Approximate values from a learned model (not calculations):

When Ca<sub>3</sub>Te<sub>2</sub>Se (#71) is calculated with ML-r2SCAN, the high-frequency dielectric constant ε<sub>∞</sub> is 5.62.